These calculated values have been blurred a little, so none is exact

Within approximate HSE06 hybrid DFT, Al on Hf's site next to W on Hf's site in HfZrO4 (Pc) (an ordered alloy) (remark: the host may rearrange around Al_Hf(+1)) is found to have an association energy (positive if bound) for Fermi level at the host's own trapped hole's level of 0.4 eV.